Y [P63/mmc], isolated Te impurity / ML-r2SCAN meta-GGA / heat of solution from its element: -1.99 eV